Ir2Gd3Te in Pmn21 by ML-DFT-r2SCAN -> energy of formation -1.03 eV per atom